Machine-learning estimates for real and hypothetical materials (not simulated directly)

Calculations on a (10-11) slab of TiCa2Ba3O12 (R3m) with ML-DFT-r2SCAN yield an IP of 3.74 eV.

With ML-DFT-r2SCAN, we obtain for a (1 0 0) slab of TaInN (Cmc21) a surface energy per unit area of 0.66 J/m^2.

With ML-r2SCAN+rVV10, we obtain for melt-quenched amorphous Ta0.75Ga0.13In0.12O2.25 (remark: a learned potential made the glass) an elastic modulus (E) of 92 GPa.

Calculations on Zn2CaO3 (Cmc21) with ML-PBE0 (remark: without LO-TO splitting) yield an ω_max(Γ) of 566 cm-1.

Calculations on BaYCu2Au4 (R3m) with ML-DFT-r2SCAN yield a predicted electronic band gap of 0.00 eV.

With ML-r2SCAN+rVV10, we obtain for hafnium oxide (011) [Pbca] on cuprous ferrite (01-12) [R-3m] (remark: this method failed a lab check) a work per unit area to separate the interface into two free surfaces of 1.51 J/m^2.

With ML-RPBE, we obtain for the (211) surface of CuCo7 (Fm-3m) a RPBE ΔE_ads(*O) of -0.31 eV.

Calculations on the interface of LaAl0.5Lu0.5O3 with YGaO3, strained to PbSnO3 (001) with an ML model of a dielectric-dependent hybrid + SOC (remark: this method failed a lab check) yield a barrier height for electrons going from LaAl0.5Lu0.5O3 to YGaO3 of -1.33 eV.